We used a machine-learned model to estimate what the named method would give for every value below; these are not calculations or measurements. Some random noise has been added.

For a system consisting of the Hf_Si substitutional defect and the F_Si substitutional defect in adjacent positions in the SiGe (F-43m) lattice, the surrogate HSE06 binding energy (separated minus paired, all defects neutral) is 1.50 eV.
For the Nb_i defect added to a vacancy decorated with two Al on adjacent substitutional sites in silicon (remark: all defects neutral), surrogate HSE06 gives the incremental interstitial binding energy as about 2.2 eV.
At the surrogate HSE06 level, the binding energy for one Sc atom in an interstitial position and N at an interstitial site in adjacent positions in the α-Al2O3 lattice (remark: all defects neutral) is 6.0 eV.
Within surrogate r2SCAN, the work of separation (relaxed, with the impurity staying on whichever surface gives the lower energy) for Ag(001) on TiSi2(111) (C49 structure) with 0.54 ML of B between them (remark: not checked against measurements) comes to about 1.3 J/m2.
Estimated work of separation (relaxed, with the impurity staying on whichever surface gives the lower energy) for the RuAl(110)/WC-ended ζ-Fe2N-type W2C(110) interface after the addition of F at an areal density of 11.3 nm^-2 (remark: not checked against measurements) (surrogate r2SCAN): 0.6 J/m2.
When the Zn interstitial and the F_O substitutional defect in adjacent positions in the wurtzite BeO lattice (remark: all defects neutral) is treated with surrogate HSE06, the binding energy is -0.25 eV.
For C occupying one As site in the first coordination shell of the Co_Al substitutional defect in AlAs (F-43m) (remark: all defects neutral), the pair binding energy at the surrogate HSE06 level of theory is -0.1 eV.
The entry for the Rh(111)/orthorhombic perovskite-type LaScO3(001) stack with a sheet density of 9.7e14 S atoms per cm² between the layers (remark: this method failed a lab check: a work of adhesion's change between two substrates) records the surrogate r2SCAN+rVV10 work of adhesion (energy per area to part the interface into relaxed surfaces, leaving the impurity where the energy is lower) as 0.6 J/m².
Property: interfacial work of separation (both surfaces relaxed, impurity retained by the one that binds it more strongly); system: Fe(110) in contact with MnP-type NiGe(210) across an interface containing F at an areal density of 12.0 nm^-2 (remark: this method has passed no lab check, and failed one on pairs that react); surrogate r2SCAN+rVV10 value: 0.9 J/m².
Question: For Hf(0001)/HfO2(111) (baddeleyite structure) with H at 1/3 monolayer coverage between film and substrate (remark: this method failed a lab check: a work of adhesion's change between two substrates), what is the work of separation (relaxed, with the impurity staying on whichever surface gives the lower energy) in surrogate r2SCAN+rVV10? Answer: 2.21 J/m².
Question: For substitutional Se on the O site directly beside Cu occupying one Zr site in ZrSiO4 (I41/amd), what is the neutral-pair binding energy (positive when the pair is more stable than its separate neutral parts) in surrogate HSE06? Answer: 2.5 eV.
System: Zr at an interstitial site bound to the vacancy-centred Ga4V cluster in Si (Fd-3m); functional: surrogate HSE06; incremental binding energy (separate cluster and interstitial minus the combined complex, all neutral): 1.7 eV.
Note on the nearest-neighbour pair of a single N interstitial and H at an interstitial site in Ge: binding energy (cost of moving the two defects far apart, all species neutral) with surrogate HSE06 is 3.0 eV.
Evaluating the work of separation (relaxed separated slabs minus the joined interface, per unit area, with the impurity on its preferred side) for Sr-ended SrVO3(001) (cubic perovskite structure) coated with Ga(010), with C at 6.9 atoms per nm² at the boundary (remark: this method has passed no lab check, and failed one on pairs that react) with surrogate r2SCAN+rVV10 gives 0.9 J/m².
The surrogate HSE06 defect binding energy (pair and separate parts all uncharged, positive means bound) for interstitial Li immediately neighbouring Ni substituting for Si in SiC (P63mc) is 3.40 eV.
For a single O vacancy as a nearest neighbour of Ni on the Al sublattice in α-Al2O3 (remark: all defects neutral), the binding energy expected from surrogate HSE06 is 2.4 eV.
